# Predictions of a model fitted to DFT for possibly hypothetical materials (not calculations)

When a-AsTeSe (atomic ratio As:Te:Se = 24:39:37) is calculated with ML-HSE06 (remark: a learned potential made the glass), the estimated gap without tail states is 1.58 eV.

When a-SbTeSe (atomic ratio Sb:Te:Se = 18:66:16) is calculated with ML-r2SCAN+D3 (remark: a learned potential made the glass), the estimated gap without tail states is 0.88 eV.